Surrogate-model predictions for real and hypothetical materials (not calculations).

Within ML-r²SCAN+rVV10 with HSE06 band edges, a Lu2SiO5 (10-1) (C2/c)/SiB3 (010) (Imma) heterostructure is found to have a valence band lineup (film measured from the substrate) of -3.2 eV.
single-layer h-BN/Ru (10-11) was studied in ML-r²SCAN+rVV10 with HSE06 band edges (remark: this method failed a lab check), where its electron barrier height equals 2.4 eV.
Within ML-r²SCAN+rVV10, an YbIn (100) (Pm-3m)/BaO2 (110) (I4/mmm) junction (remark: this method failed a lab check) is found to have a separation work of 4.1 J m⁻².
Within ML-DFT-r2SCAN, triclinic GaZn3Sr9C3N13 (space group P1) is found to have an orientation-averaged linear expansion coefficient α(300 K) of 12 10⁻⁶/K.
Within ML-r²SCAN+rVV10, the Bi_Sr + Sr_Bi antisite pair in monoclinic Bi2Sr (space group P2_1/m) (charge: 0) is found to have a site-exchange energy for two neighboring atoms of 2.2 eV.
Within ML-DFT-r2SCAN, the Na_Ni + Ni_Na antisite pair in hexagonal TeNaNi (space group P6_3mc) (charge: 0) is found to have a site-exchange energy for two neighboring atoms of 1.5 eV.
Within ML-DFT-r2SCAN, hexagonal TaLaSi3 (space group P6_3/mmc) is found to have an E_f of -0.6 eV per atom.
monoclinic V3Ti2C4 (space group C2/m) was studied in ML-r²SCAN, quasi-harmonic to first order, where its r2SCAN-calculated average linear thermal expansivity at room temperature equals 6 10⁻⁶/K.
Within ML-DFT-HSE06, cobalt replacing phosphorus in monoclinic cadmium tetraphosphide (space group P2_1/c) (remark: further charges may be stable) is found to have a (1-/0) CTL above the VBM of 0.2 eV.
Within ML-DFT-HSE06, Tb4ZnSe3 (space group I4/mmm) (remark: 4f levels left out) is found to have an estimated energy gap of 0.0 eV.
Within ML-r²SCAN+rVV10 with HSE06 band edges, a TaB2 (10-12) (P6/mmm) contact to Si3N4 (10-10) (P31c) (remark: this method failed a lab check) is found to have an electron barrier height of 3.8 eV.
The (100) surface plane of orthorhombic cesium cyanate (space group Ima2) (from the bulk band edges) was studied in ML-DFT-r2SCAN, where its E_vac − E_VBM equals 5.5 eV.
Within ML-DFT-r2SCAN, orthorhombic Pb2AgNF8 (space group Immm) is found to have a hole eff. mass of 2.9 m_0.
Within ML-r²SCAN+U+rVV10, triclinic MnYCsI6 (space group P-1) is found to have a hole eff. mass of 3.2 m_0.
Within ML-r²SCAN+U, monoclinic TaNpO5 (space group C2/c) is found to have a bulk modulus B0 of 175 GPa.
In0.0625Al0.8125Ga0.125As0.9375Sb0.0625/InAlAs (56.25% In), pseudomorphic on InP(001) was studied in ML-HSE06 + SOC (remark: this method failed a lab check), where its conduction band lineup (second layer measured from the first layer) equals -0.3 eV.
Interstitial Li in Mg2HfTiO6 (space group P4mm) was studied in ML-DFT-HSE06 (remark: further charges may be stable), where its (0/1+) CTL above the VBM equals 3.8 eV.
Within ML-r²SCAN+rVV10, a-Si–B–O–N (35.1 at.% Si, 3.5 at.% B, 33.8 at.% O and 27.7 at.% N) (remark: a learned potential made the glass) is found to have a formation energy per atom (E_form) of -2.0 eV per atom.
Within ML-r²SCAN+rVV10, amorphous N72Ti28 oxynitride with 55% N (remark: a learned potential made the glass) is found to have a formation energy per atom (E_form) of -1.2 eV per atom.
orthorhombic CrTi3C4 (space group Cmmm) was studied in ML-DFT-PBEsol, where its intrinsic resistivity at 300 K equals 35 uOhm cm.
Within ML-DFT-r2SCAN, the (100) surface plane of tetragonal PtNiTa (space group I4mm) is found to have a work function Φ of 4.7 eV.
Within ML-DFT-r2SCAN, a-Si–Sc–O–N (22.2 at.% Si, 16.8 at.% Sc, 43.9 at.% O and 17.1 at.% N) (remark: a learned potential made the glass) is found to have a formation energy per atom (ΔEf) of -2.7 eV per atom.
Hf (0001) on top of anatase-structured TiO2 (001) was studied in ML-r²SCAN+rVV10 with HSE06 band edges, where its electron barrier height equals 0.0 eV.
Within ML-HSE06 + SOC, InGaAs (6.25% In)/ZnMgS (18.75% Zn), pseudomorphic on Zn0.4375Mg0.5625S(110) (remark: this method failed a lab check) is found to have a conduction band lineup (second layer measured from the first layer) of 0.4 eV.